Approximate values: calculated results with some random noise added.

With the approximate r2SCAN+rVV10 with HSE06 band edges functional, the hole barrier from the lower sheet into the upper for a bilayer with SnS on top of BiClTe (remark: this method failed a lab check: barrier for holes) works out to -0.75 eV.
Here the work of separation for hexagonal BeO(10-10) covered by tetragonal Pd₄S(110) (remark: this method failed a lab check: work of separation) is given by approximate r2SCAN+rVV10 as about 0.88 J/m².
The approximate r2SCAN number for the upper bound on the migration barrier (within the (1 0 0) plane) of interstitial Sb (Sbᵢ) diffusion in Ga₂O₃ (No. 12, β-phase, +3 charge state) is 1.49 eV.
The approximate r2SCAN+rVV10 with HSE06 band edges data give the hole barrier from the lower sheet into the upper for a bilayer with In2Se3-oct on top of PtSe₂ (remark: this method failed a lab check: barrier for holes) as about 1.0 eV.
[approximate HSE06] The metastable transition level below conduction band (-1/-2) for the Cl–F complex (Cl_O–F_O) in monoclinic ZrO₂ is 0.45 eV.
